Surrogate-model predictions

- monoclinic MoO2(10-1) with a HfGe2(001) overlayer: ML-predicted r2SCAN+rVV10 work of separation 1.5 J/m²